Machine-learning estimates, not calculations

- monoclinic HfO2 [P21/c], Ti on the Hf sublattice and the Ta_Hf substitutional defect side by side: ML-predicted HSE06 (remark: shallow levels aren't counted) location of ε(-2/-3) above the valence band edge 5.63 eV
- zinc-blende ZnS, Mo_i(+1): ML-estimated HSE06 migration enthalpy 0.96 eV
- GeO2, N_O–V_O complex [-1], rutile: estimated r2SCAN kinetic barrier to long-range diffusion 4.24 eV
- SiGe, ordered as zinc blende (the real alloy is random), Au_Ge substitutional defect in the first coordination shell of interstitial F: ML-estimated HSE06 (remark: shallow levels aren't counted) thermodynamic charge transition level (-1/-2) from the valence band 0.79 eV
- Si [Fd-3m], Sc_Si–V_Si pair with charge +1, diamond-cubic: ML-r2SCAN kinetic barrier to long-range diffusion 1.83 eV
- 2H-AlN, Si on the Al sublattice immediately neighbouring a single Mn atom replacing Al: ML-HSE06 complex binding energy with E_F at mid-gap 0.67 eV
- bulk 2H-WSe2, complex of a single Si atom replacing Se and the Ca-on-W substitution at nearest-neighbour separation: ML-HSE06 binding energy (positive if they attract) (Ca_W(-1) + Si_Se(0) → Ca_W–Si_Se(-1)) 0.88 eV
- beta-Ga2O3, Co interstitial beside F on the O site: ML-estimated HSE06 (remark: shallow levels aren't counted) E(+3/+2) − E_VBM 2.07 eV
- CaF2 [Fm-3m], N on F's site next to interstitial Cu: ML-estimated HSE06 (remark: shallow levels aren't counted) ε(+2/+1) referenced to the valence band edge 2.43 eV
- α-quartz SiO2, interstitial Pd atoms with charge +2: ML-r2SCAN diffusion barrier 0.46 eV
- tungstenite (WS2) [P63/mmc], first-neighbour pair formed by the Sb-on-W substitution and a single N atom replacing S: estimated HSE06 (remark: shallow levels aren't counted) thermodynamic charge transition level (-1/-2) from the valence band 0.81 eV
- crystalline InGaZnO4, with Ga and Zn ordered in rows, Sc-on-Ga substitution as a nearest neighbour of one F atom in an interstitial position: ML-predicted HSE06 (remark: shallow levels aren't counted) (+1/0) level measured from the valence band maximum 0.36 eV
- sphalerite-type CdTe, complex of Ca in place of one Cd atom and Si replacing a Cd atom: surrogate HSE06 binding energy with pair and constituents neutral 0.21 eV
- α-Al2O3, substitutional Sr on the Al sublattice beside Mg replacing an Al atom: ML-HSE06 (remark: shallow levels aren't counted) thermodynamic charge transition level (-1/-2) from the valence band 1.93 eV
- BeO [P63mc], P on interstitial sites in the +3 charge state, wurtzite: estimated HSE06 hopping barrier for long-range diffusion 2.44 eV
- SiC [F-43m], Zn_int with charge 0, 3C: ML-HSE06 rate-limiting migration barrier 1.58 eV
- bixbyite Y2O3, Mn_int carrying total charge 0: estimated r2SCAN migration barrier 0.7 eV
- bixbyite Sc2O3, Si_Sc-Sn_Sc complex: ML-predicted HSE06 (remark: shallow levels aren't counted) transition level for 0/-2 relative to the VBM 5.15 eV
- β-Si3N4, single Br atom replacing N with a single Sr atom replacing Si as its nearest neighbour: ML-estimated HSE06 binding energy (positive if they attract) (Br_N(+2) + Sr_Si(-2) → Br_N–Sr_Si(0)) 3.29 eV
- GaSb [F-43m], W hopping via vacancies, zinc-blende, on Ga's site, paired with a vacancy of Ga, charge 0: ML-HSE06 hopping barrier for long-range diffusion 2.02 eV
- bixbyite In2O3 [Ia-3], Ba_In substitution next to a Be_In substitution: ML-predicted HSE06 (remark: shallow levels aren't counted) distance of the +1/0 level below the conduction band 1.83 eV
- C [Fd-3m], Pd hopping via vacancies, diamond-cubic, on C's site, paired with a vacancy of C, charge +1: ML-HSE06 migration energy 8.35 eV
- zinc-blende GaAs, vacancy on the As sublattice and one La atom in place of a host Ga atom side by side: ML-estimated HSE06 (remark: shallow levels aren't counted) +1/-1 level relative to the VBM 0.77 eV
- In0.5Ga0.5As, with In and Ga in alternate (001) planes (the real alloy is mostly random), Ti substituting for Ga immediately neighbouring interstitial Cr: ML-HSE06 equilibrium binding energy at the conduction band's bottom -0.02 eV
- monoclinic ZrO2, Be_Zr-Y_Zr complex: surrogate HSE06 (remark: shallow levels aren't counted) position of the -1/-3 level above the VBM 1.89 eV
- zinc-blende AlAs, P_Al-Sn_Al complex: ML-HSE06 pair binding energy for a Fermi level at the conduction band's bottom 0.25 eV
- wurtzite GaN [P63mc], complex of a Be_i interstitial and a Ga atom at an interstitial site: estimated HSE06 binding energy with the Fermi level at mid-gap -1.39 eV
- rutile TiO2, substitutional Ga on the Ti site directly beside one As atom in place of a host O atom: ML-HSE06 binding energy evaluated at mid-gap 1.02 eV
- Ge, I_Ge-V_Ge pair carrying total charge -2, diamond-cubic: ML-r2SCAN activation energy for migration 1.39 eV
- cubic BAs [F-43m], interstitial Mn atom paired with a single Mg atom replacing B at nearest-neighbour distance: ML-estimated HSE06 binding energy with the Fermi level at mid-gap 0.89 eV
- 2H-MoS2 [P63/mmc], nearest-neighbor pair of Ta replacing a Mo atom and Li at a Mo site: ML-HSE06 (remark: shallow levels aren't counted) charge transition level (-2/-3) below the conduction band minimum 0.3 eV
- ZnSe [F-43m], interstitial Mo atoms, q = +3, zinc-blende: surrogate r2SCAN kinetic barrier to long-range diffusion 1.38 eV